Machine-learning estimates, not calculations

1. polar orthorhombic hafnium oxide (#29), lithium–nitrogen complex (Li_Hf–N_O): surrogate HSE (remark: shallow levels aren't counted) transition level ε(0/-) measured from the VBM 2.63 eV
2. ordered Hf0.5Zr0.5O2 (#7), yttrium–vacancy complex (Y_Hf–V_Zr), alloy with ordered site occupancy: estimated HSE Eb (energy cost of separating the pair) for Y_Hf′ + V_Zr′ → (Y_Hf–V_Zr)′′ 0.18 eV